Surrogate-model predictions

Within estimated r²SCAN+rVV10, L12 VIr₃(110) on a half-Heusler TaRuSb(110) substrate (remark: this method failed a lab check: work of separation) is found to have a work of separation of 4.22 J/m^2. Within estimated r²SCAN+rVV10, Pb(001) deposited on Nb₂C(011̄2) (remark: this method has passed no lab check, and failed one on pairs that react) is found to have a work of separation of 2.15 J/m^2. Fm-3m HoS(100) on P-3m1 Co2AlSi2(01-11) was studied in estimated r²SCAN+rVV10, where its work of separation equals 1.78 J/m^2. Within estimated r²SCAN+rVV10, α-ZnAl₂S₄(110) on an orthorhombic P₂O₅(100) substrate is found to have a work of separation of 0.28 J/m^2. Within estimated r²SCAN+rVV10, Pmmn Cu3Sn(001) on I4/mmm TiAl3(001) is found to have a work of separation of 2.69 J/m^2. cubic Cu₃Au(110) on a HfO₂(011) (Pbca) substrate was studied in estimated r²SCAN+rVV10 (remark: this method failed a lab check: work of separation), where its work of separation equals 1.42 J/m^2. Within estimated r²SCAN+rVV10, AlB2-type YSi₂(101̄1) on a bcc V(110) substrate is found to have a work of separation of 3.6 J/m^2. Within estimated r²SCAN+rVV10, I41/amd Sn(100) on P4/mmm MnPd(001) is found to have a work of separation of 2.7 J/m^2.